Machine-learning estimates, not calculations

- SiC, +1 state of Sn_C + V_C complex, 3C: ML-r2SCAN activation energy for migration 7.15 eV